Estimated by a model fitted to DFT

Calculations on a pair made of interstitial Cr and interstitial Cu (Cr_i–Cu_i) in Ga1 N1 with surrogate HSE06 (remark: shallow levels aren't counted) yield a (4+/3+) CTL below the CBM of 3.11 eV.
With ML-predicted HSE06, we obtain for a pair made of Cd substituting for Si and Cu substituting for Si (CdSi–CuSi) in α-quartz SiO2 (remark: shallow levels aren't counted) a (4-/5-) CTL below the CBM of 1.91 eV.
Calculations on Fe on Be's site next to interstitial K in wurtzite BeO [P63mc] with ML-estimated HSE06 (remark: shallow levels aren't counted) yield a (1-/3-) CTL below the CBM of 0.13 eV.
Calculations on a pair made of a C interstitial and interstitial Fe (C_i–Fe_i) in diamond (C) with estimated HSE06 (remark: shallow levels aren't counted) yield a (1+/0) CTL below the CBM of 2.66 eV.
With ML-HSE06, we obtain for Ag on Ga's site next to interstitial Be in InGaZnO4 [P2/m] (an ordered alloy) (remark: shallow levels aren't counted) a (2+/1+) CTL below the CBM of 2.95 eV.
Calculations on La on Mo's site next to P on S's site in 2H-MoS2 [P63/mmc] with surrogate HSE06 (remark: shallow levels aren't counted) yield a (1-/2-) CTL below the CBM of 0.32 eV.
Calculations on a pair made of C substituting for O and interstitial Cr (C_O–Cr_i) in rutile GeO2 with ML-predicted HSE06 (remark: shallow levels aren't counted) yield a (6+/5+) CTL below the CBM of 3.23 eV.
Calculations on a pair made of Ag substituting for C and Ca substituting for Si (AgC–CaSi) in 3C-SiC with ML-predicted HSE06 (remark: shallow levels aren't counted) yield a (1+/0) CTL below the CBM of 1.26 eV.
With ML-estimated HSE06, we obtain for Lu on Hf's site next to Te on O's site in HfO2 [Pca21] (remark: shallow levels aren't counted) a (5+/3+) CTL below the CBM of 5.1 eV.
Calculations on a pair made of Ba substituting for Zr and Re substituting for Zr (BaZr–ReZr) in baddeleyite (ZrO2) with ML-estimated HSE06 (remark: shallow levels aren't counted) yield a (1+/0) CTL below the CBM of 2.61 eV.
With ML-estimated HSE06, we obtain for N on Ge's site next to interstitial C in diamond-cubic Ge [Fd-3m] (remark: shallow levels aren't counted) a (1+/0) CTL below the CBM of 0.62 eV.
Calculations on a pair made of Cl substituting for O and Si substituting for O (ClO–SiO) in sapphire (Al2O3) with ML-predicted HSE06 (remark: shallow levels aren't counted) yield a (1+/0) CTL below the CBM of 4.16 eV.